formula, functional, remark, hole barrier from the first layer into the second [eV]
HgZnSe (Hg content 12.5%)/Al0.0625Ga0.9375As0.5625P0.4375 heterostructure on Zn0.625Cd0.375S0.125Se0.875(110), ML-HSE06+SOC, this method failed a lab check, -0.67
GaAs/Al0.9375Ga0.0625As0.375P0.625 heterostructure on GaP(001), ML-HSE06+SOC, this method failed a lab check, 0.97
AlAs/Zn0.8125Cd0.1875Se on GaAs(110), ML-HSE06+SOC, this method failed a lab check, 0.43
In0.3125Ga0.6875As0.125Sb0.875/In0.9375Ga0.0625P on GaP(001), ML-HSE06+SOC, this method failed a lab check, 1.49
AlGaAs (Al content 37.5%)/InGaAs (In content 37.5%) heterostructure on Si0.875Sn0.125(001), ML-HSE06+SOC, this method failed a lab check, -0.34
In0.625Ga0.375As0.5625P0.4375/In0.25Al0.75As0.5625Sb0.4375 heterostructure on InP(001), ML-HSE06+SOC, this method failed a lab check, -0.27
CdS/Al0.3125Ga0.6875As0.8125P0.1875 heterostructure on GaAs(001), ML-HSE06+SOC, this method failed a lab check, -1.17
AlGaAs (Al content 75%)/AlAsSb (Sb content 81.25%) heterostructure on GaAs0.5Sb0.5(001), ML-HSE06+SOC, this method failed a lab check, -0.59
InGaAs (In content 18.75%)/InGaAs (In content 62.5%) heterostructure on InP(001), ML-HSE06+SOC, this method failed a lab check, 0.08
GaAs/InGaP (In content 37.5%) heterostructure on In0.375Al0.625As(001), ML-HSE06+SOC, this method failed a lab check, 0.37
SiGe (Ge content 40.625%)/GaPSb (Sb content 50%) heterostructure on In0.4375Ga0.5625P(001), ML-HSE06+SOC, this method failed a lab check, -0.28
InAlAs (In content 43.75%)/InAlP (In content 68.75%) heterostructure on GaAs(001), ML-HSE06+SOC, this method failed a lab check, 0.41
Al0.5625Ga0.4375As0.6875P0.3125/Si heterostructure on Si0.78125Ge0.21875(001), ML-HSE06+SOC, this method failed a lab check, -0.04
In0.1875Ga0.8125As0.5625P0.4375/AlP heterostructure on Al0.1875Ga0.8125As(110), ML-HSE06+SOC, this method failed a lab check, 0.76
HgMgTe (Hg content 62.5%)/MgSeTe (Te content 37.5%) heterostructure on CdTe(001), ML-HSE06+SOC, this method failed a lab check, 0.78
InGaAs (In content 31.25%)/In0.875Al0.125As0.375P0.625 heterostructure on InP(001), ML-HSE06+SOC, this method failed a lab check, 0.37
In0.125Ga0.875As0.8125P0.1875/InGaP (In content 31.25%) heterostructure on GaAs(001), ML-HSE06+SOC, this method failed a lab check, 0.36
Zn0.625Cd0.375Se0.4375Te0.5625/In0.625Al0.3125Ga0.0625As on In0.25Ga0.75As(001), ML-HSE06+SOC, this method failed a lab check, -0.03
GaAsSb (Sb content 50%)/Al0.875Ga0.125As0.375Sb0.625 heterostructure on In0.25Al0.75As(001), ML-HSE06+SOC, this method failed a lab check, 0.23
SiGe (Ge content 3.125%)/Ge heterostructure on Si0.875Ge0.125(001), ML-HSE06+SOC, this method failed a lab check, -0.99
Al0.9375Ga0.0625As0.875P0.125/GaSb heterostructure on GaP0.625Sb0.375(110), ML-HSE06+SOC, this method failed a lab check, -1.67
ZnCdSe (Zn content 50%)/InAlAs (In content 31.25%) heterostructure on InP(001), ML-HSE06+SOC, this method failed a lab check, -0.61
InGaAs (In content 12.5%)/AlAsP (P content 18.75%) heterostructure on Ge(110), ML-HSE06+SOC, this method failed a lab check, 0.73
In0.5Al0.125Ga0.375As/AlGaAs (Al content 87.5%) heterostructure on GaAs(001), ML-HSE06+SOC, this method failed a lab check, 0.60